amorphous Te$_{55}$Si$_{45}$ / an ML model of a learned potential / volumetric mass density: 4.10 g/cm^3
amorphous S22As12Ga8Se58 / an ML model of a learned potential / volumetric mass density: 3.82 g/cm^3
a-ErLaO$_3$/Ga$_2$AsSb / ML-r2SCAN with hybrid band edges (remark: a learned potential made the glass; this method failed a lab check; 4f levels left out) / conduction band offset (insulator relative to the semiconductor): 2.42 eV
TiNi$_2$Ga/ZnO(0001) / ML-DFT-r2SCAN / interfacial energy: -1.30 J m-2
amorphous Sr$_{0.43}$Si$_{0.28}$Zr$_{0.18}$Al$_{0.11}$O$_{1.1}$N$_{0.28}$ / ML-r2SCAN+rVV10 (remark: a learned potential made the glass) / formation energy relative to the pure elements: -2.90 eV/atom
sodium cerium neptunium sulfide (Na$_2$CeNpS$_4$) (P2/m), Ce monovacancy (V$_{\mathrm{Ce}}$) / ML-r2SCAN with HSE06 band edges (remark: further charges may be stable) / (0/-) thermodynamic transition level above the valence band edge: 0.66 eV
Ba24RhNb7O48 (Pc) / ML-DFT-r2SCAN / bulk modulus B$_0$: 86 GPa
calcium titanium tungsten oxide (Ca$_2$TiWO$_6$) (P-1) / ML-r2SCAN+U / modulus of rigidity: 82 GPa
a-SiO$_2$/a-HfO$_2$ interface with Ra–Nd oxide interlayer (cation ratio 75:25) / ML-DFT-r2SCAN (remark: a learned potential made the glass; this method failed a lab check; the HfO2 is largely crystalline) / threshold voltage shift: -0.997 V
V5GeSi4 (P212121), (001) surface / ML-DFT-r2SCAN / specific surface energy: 2.12 J m-2
GaPSe$_2$S$_2$ (P2$_1$/c) / ML-r2SCAN+rVV10 / electron effective mass m*: 1.29 mₑ
BiAuSc2O6 (R-3c) / ML-DFT-HSE06 / optical dielectric constant: 5.48